Estimated by a model fitted to DFT

crystal; case; method; equilibrium binding energy at the conduction band's bottom [eV]
SiGe, ordered as zinc blende (the real alloy is random); complex of arsenic in place of one silicon atom and substitutional nickel on the silicon sublattice; ML-estimated HSE06; 0.55